According to ML-r2SCAN meta-GGA, TlCuAl2Te4 (I-4, #82) has a me* of 0.4 mₑ.